Surrogate-model predictions

Crystal  Space group  Case  Functional  Remark  Result
4H-SiC  -  C-site W adjacent to antisite C on the Si sublattice (W_C–C_Si)  ML-estimated DFT-HSE06  shallow levels aren't counted  acceptor level (0/1−) above E_v 3.09 eV
monoclinic HfO₂  No. 14  Hf-site Lu adjacent to Hf-site C (Lu_Hf–C_Hf)  ML-DFT-HSE06  -  E_b (positive = bound) for neutral defects 1.08 eV
α-Al₂O₃  -  interstitial F atom adjacent to Al-site Ge (Fᵢ–Ge_Al)  surrogate DFT-HSE06  shallow levels aren't counted  double donor level (2+/1+) above E_v 0.28 eV
wurtzite GaN  -  interstitial F atom adjacent to N-site Si (Fᵢ–Si_N)  ML-estimated DFT-HSE06  -  E_b (positive = bound) for (Si_N-Fᵢ)⁴⁺ formed from Si_N³⁺ + Fᵢ¹⁺ 3.49 eV
monoclinic ZrO₂  -  O self-interstitial adjacent to Zr-site Li (Oᵢ–Li_Zr)  ML-predicted DFT-HSE06  shallow levels aren't counted  transition level (3−/5−) above E_v 3.14 eV
NiSi  No. 62  Sc–vacancy pair moving on the Ni sublattice, orthorhombic  ML-DFT-r2SCAN  -  migration barrier 2.43 eV
Si-I  -  interstitial vanadium atom adjacent to an interstitial Cr atom  ML-estimated DFT-HSE06  -  E_b (positive = bound) for (Crᵢ-vanadiumᵢ)⁰ formed from Crᵢ⁰ + vanadiumᵢ⁰ 1.11 eV
2H-MoS₂  No. 194  Mo-site Hf adjacent to Mo-site Ca (Hf_Mo–Ca_Mo)  surrogate DFT-HSE06  shallow levels aren't counted  triple acceptor level (2−/3−) below E_c 0.1 eV
ZnO  No. 186  Ru interstitial migration, wurtzite, +3 charge state  ML-DFT-r2SCAN  -  migration barrier 1.31 eV
beta-Ga2O3  C2/m  interstitial Ga next to interstitial N  surrogate DFT-HSE06  -  E_b (positive = bound) for (Gaᵢ-Nᵢ)⁴⁺ formed from Gaᵢ³⁺ + Nᵢ¹⁺ -0.67 eV
2H-AlN  -  interstitial H atom adjacent to N-site I (Hᵢ–I_N)  ML-estimated DFT-HSE06  -  E_b (positive = bound) for (I_N-Hᵢ)¹⁻ formed from I_N⁰ + Hᵢ¹⁻ 0.49 eV
Ge  Fd-3m  Fe migration by the vacancy mechanism, diamond-cubic, on Ge's site, paired with a vacancy of Ge, charge -1  ML-DFT-r2SCAN  -  migration barrier 0.97 eV